Predictions of a model fitted to DFT for known or invented materials (not simulated directly).

compound  functional  Schottky barrier Φn [eV]
Sn(100) coating on rock salt-type KCl(110)  ML-r2SCAN+rVV10 with HSE06 band edges  2.94
Rh(111) coating on In2O3(01−12) (corundum type)  ML-r2SCAN+rVV10 with HSE06 band edges  0.12
Ni(111) coating on fluorite-type BaF2(110)  ML-r2SCAN+rVV10 with HSE06 band edges  3.72
Sc(0001) on Ga2O3(100) (β-gallia structure)  ML-r2SCAN+rVV10 with HSE06 band edges  -0.01
Ag(001) coating on rock salt-type BaO(001)  ML-r2SCAN+rVV10 with HSE06 band edges  1.80
Pd(001) on BaO-ended BaZrO3(001) (cubic perovskite structure)  ML-r2SCAN+rVV10 with HSE06 band edges  2.26
Ce(001) coating on TiO2(110) (rutile type)  ML-r2SCAN+rVV10 with HSE06 band edges  0.25
CuAu(101) coating on B-type pentoxide-type Nb2O5(110)  ML-r2SCAN+rVV10 with HSE06 band edges  1.39
CoAl(110) on Ta2O5(100) (B-type pentoxide structure)  ML-r2SCAN+rVV10 with HSE06 band edges  0.90
Bi(0001) on YAlO3(100) (orthorhombic perovskite structure)  ML-r2SCAN+rVV10 with HSE06 band edges  3.62
Ir(001) on Ta3N5(110) (pseudobrookite structure)  ML-r2SCAN+rVV10 with HSE06 band edges  0.77
Pb(111) coating on monoclinic tungsten trioxide-type WO3(010)  ML-r2SCAN+rVV10 with HSE06 band edges  0.09
Pb(111) coating on calcite-type MgCO3(10−14)  ML-r2SCAN+rVV10 with HSE06 band edges  2.42
Ga(010) coating on Al2O3(01−12) (corundum type)  ML-r2SCAN+rVV10 with HSE06 band edges  3.86
Tl(0001) coating on scheelite-type BaWO4(001)  ML-r2SCAN+rVV10 with HSE06 band edges  1.74
CuZn(110) on Sn-ended CaSnO3(010) (orthorhombic perovskite structure)  ML-r2SCAN+rVV10 with HSE06 band edges  1.32
Ba(110) coating on GeO2(0001) (quartz type)  ML-r2SCAN+rVV10 with HSE06 band edges  0.26
CuPd(110) on Ca-ended CaTiO3(010) (orthorhombic perovskite structure)  ML-r2SCAN+rVV10 with HSE06 band edges  1.50
CuZn(110) on TiO2(110) (brookite structure)  ML-r2SCAN+rVV10 with HSE06 band edges  0.39
Cd(0001) coating on BN(110) (zinc blende type)  ML-r2SCAN+rVV10 with HSE06 band edges  1.84
CoAl(110) on ZrO2(001) (baddeleyite structure)  ML-r2SCAN+rVV10 with HSE06 band edges  1.26
In(101) coating on rutile-type SnO2(101)  ML-r2SCAN+rVV10 with HSE06 band edges  -0.29
CuPd(110) coating on Sr-terminated orthorhombic perovskite-type SrSnO3(010)  ML-r2SCAN+rVV10 with HSE06 band edges  0.91
CoAl(110) coating on matlockite-type LaOCl(001)  ML-r2SCAN+rVV10 with HSE06 band edges  1.97
Rh(111) coating on zircon-type YVO4(100)  ML-r2SCAN+rVV10 with HSE06 band edges  0.66
TiN(001) coating on rhombohedral perovskite-type LaAlO3(11−20)  ML-r2SCAN+rVV10 with HSE06 band edges  0.80
Al(111) on TiO2-ended SrTiO3(001) (cubic perovskite structure)  ML-r2SCAN+rVV10 with HSE06 band edges  0.06
Ni(111) coating on rutile-type SnO2(110)  ML-r2SCAN+rVV10 with HSE06 band edges  -0.07
TiN(001) coating on Sr-terminated orthorhombic perovskite-type SrHfO3(010)  ML-r2SCAN+rVV10 with HSE06 band edges  1.14
Cu(001) on YF3(010) (β-YF3 structure)  ML-r2SCAN+rVV10 with HSE06 band edges  3.67
Al(001) coating on Mg-terminated cubic perovskite-type KMgF3(001)  ML-r2SCAN+rVV10 with HSE06 band edges  3.97
Sn(100) coating on fluorite-type PbF2(111)  ML-r2SCAN+rVV10 with HSE06 band edges  2.12